According to ML-r²SCAN+U, the O–Rb exchange defect in ordered Rb0.5Na0.5O2 in P-1 (charge: 0) has a formation energy of a close antisite pair of 2.87 eV.
At the ML-r²SCAN level, VMo7PdAu3(10-2) surface in P2/m shows an E_vac − E_F of 4.51 eV.
According to ML-r²SCAN, ordered Ba2SrMg7.5Zn2.5Zr5 in Pmmm has an estimated E_g of 0.00 eV.
At the ML-r²SCAN+rVV10 level, amorphous Hf43Pd31Ti26 oxide (remark: a learned potential made the glass) shows an energy of formation ΔE_f of -2.90 eV atom⁻¹.
At the ML-r²SCAN+rVV10 level, Ag(001) on NbO(110) (niobium monoxide structure) (remark: this method failed a lab check) shows a W_sep of 2.07 J/m2.
According to ML-r²SCAN, K5Sc3F14 in P4/mnc (remark: without LO-TO splitting) has a maximum zone-center phonon frequency (no LO-TO splitting) of 587 cm-1.
According to ML-HSE06, Cs3AlP2(110) surface in Ibam (from the bulk band edges) has an ionization potential of 1.72 eV.
At the ML-r²SCAN level, Ba2Zn2Ga3Co4Ge3 in P-3m1 shows an E_f of -0.24 eV atom⁻¹.
At the ML-r²SCAN level, Zn7As36N36 in Cm shows an E_f of 0.15 eV atom⁻¹.
According to ML-r²SCAN with HSE06 band edges, antisite Si on the H sublattice in Si2(CH2)H2 in Aea2 (remark: further charges may be stable) has an E(0/1-) - E_VBM of 3.28 eV.
At the ML model of a dielectric-dependent hybrid+SOC level, the junction between AgTaxNb1−xO3 (x = 0.5) and KTaxNb1−xO3 (x = 0.75), strained to KTa0.75Nb0.25O3 (001) (remark: this method failed a lab check) shows a CBM of KTa0.75Nb0.25O3 relative to AgTa0.5Nb0.5O3 of 0.08 eV.
According to ML-r²SCAN+rVV10, Cmcm Ca3VN3(010) on F-43m AlAs(110) (remark: this method failed a lab check) has a W_sep of 1.01 J/m2.